## rhombohedral TlRbS2 (space group R-3m)
ML-r²SCAN+rVV10 results
remark: without LO-TO splitting
highest Γ-point phonon frequency: 263 1/cm

## ZnO-WO3-In2O3 glass (19.3 mol% WO3 and 7 mol% In2O3, balance ZnO)
ML-r²SCAN+rVV10 results
remark: a learned potential made the glass
formation energy per atom: -1.79 eV per atom

## monoclinic SnScLaSrO6 (space group Pc)
ML-r²SCAN+U, with HSE06's ε∞ results
static ε_r: 21.6

## monoclinic V5Fe3S16 (space group P2)
ML-r²SCAN+U results
estimated band gap E_g: 0.05 eV

## amorphous SiO2/HfO2 with an oxide layer of Sb, at 10.9×10¹⁴ cations/cm²
ML-DFT (r2SCAN) results
remark: a learned potential made the glass; this method failed a lab check; the HfO2 is largely crystalline
threshold voltage shift: -0.272 V

## Hf2Al (space group I4/mcm), (332) surface
ML-DFT (r2SCAN) results
workfunction: 4.11 eV

## Ba2SiO4 (space group Imma), (001) surface
ML-DFT (r2SCAN) results
E_vac − E_VBM: 3.81 eV

## ScRu on diamond(111)
ML-DFT (r2SCAN) results
interfacial energy γ: 2.44 J m⁻²

## monoclinic PtNi7Zr8La16S40 (space group Cm), Ni_S
ML-hybrid DFT (HSE06) results
remark: further charges may be stable
(-/0) charge transition level above the VBM: 0.68 eV

## orthorhombic BaS (space group Cmme), (010)-oriented surface
ML-r²SCAN+rVV10 results
E_vac − E_VBM: 4.21 eV

## monoclinic CdCu2Ge3S8 (space group P2)
ML-DFT (r2SCAN) results
static ε_r: 10.2

## tetragonal InLaS2 (space group I41/amd), (116)-oriented surface
ML-RPBE results
E_ads(H) from RPBE: 0.76 eV

## monoclinic Ga2SrAs2 (space group P2/m), S_As
ML-r²SCAN with HSE06 band edges results
remark: further charges may be stable
(0/+) charge transition level above the VBM: 0.79 eV

## tetragonal Pb8TlO4Br9 (space group P4/n), (001)-oriented surface
ML-r²SCAN+rVV10 results
E_vac − E_VBM: 6.63 eV

## tetragonal MnGa(001) covered by cubic CdF2(110)
ML-r²SCAN+rVV10 results
remark: this method failed a lab check
work of separation: 1.99 J m⁻²

## triclinic Nb2Tl4O11 (space group P-1), (001)-oriented surface, from the bulk band edges
ML-r²SCAN+rVV10 results
E_vac − E_VBM: 7.11 eV